Surrogate-model predictions

With estimated r2SCAN+rVV10, we obtain for cubic palladium(100) deposited on cubic Co2MnAl(100) an ideal work of separation (W_sep) of 5.43 J/m2.
With estimated r2SCAN+rVV10, we obtain for cubic magnesium stannide (110) deposited on tetragonal InGaAs2(100) [zincblende (110)] an ideal work of separation (W_sep) of 0.87 J/m2.
With estimated r2SCAN+rVV10, we obtain for tetragonal indium(110) deposited on cubic NbRh3(100) an ideal work of separation (W_sep) of 3.41 J/m2.
With estimated r2SCAN+rVV10, we obtain for I4/m Zr5Te4(100) on P21/c Pd7Se2(001) an ideal work of separation (W_sep) of 2.22 J/m2.
Calculations on Na(110) on ZnO(11−20) (wurtzite structure) with estimated r2SCAN+rVV10 (remark: this method failed a lab check: a work of adhesion's change between two substrates) yield a separation work of 0.89 J/m2.
Calculations on tetragonal trinickel phosphide (100) deposited on monoclinic Pt6Si5(001) with estimated r2SCAN+rVV10 yield an ideal work of separation (W_sep) of 3.22 J/m2.
Calculations on tetragonal AlGaAs2(100) [zincblende (110)] deposited on orthorhombic iron diselenide (101) with estimated r2SCAN+rVV10 yield an ideal work of separation (W_sep) of 0.91 J/m2.
Calculations on tetragonal ditantalum boride (001) deposited on cubic neodymium nitride (100) with estimated r2SCAN+rVV10 (remark: this method failed a lab check: work of separation) yield an ideal work of separation (W_sep) of 2.81 J/m2.
Calculations on rhombohedral calcium stannate (10-14) deposited on orthorhombic bismuth sulfide (100) with estimated r2SCAN+rVV10 yield an ideal work of separation (W_sep) of 0.6 J/m2.
With estimated r2SCAN+rVV10, we obtain for Pnma IrSi(010) on P-3m1 Ag2F(01-11) an ideal work of separation (W_sep) of 2.04 J/m2.
Calculations on tetragonal TaRu(110) deposited on cubic triiron silicide (111) with estimated r2SCAN+rVV10 yield an ideal work of separation (W_sep) of 4.48 J/m2.
Calculations on cubic silver(110) deposited on orthorhombic Ge2ON2(110) with estimated r2SCAN+rVV10 (remark: this method failed a lab check: work of separation) yield an ideal work of separation (W_sep) of 1.38 J/m2.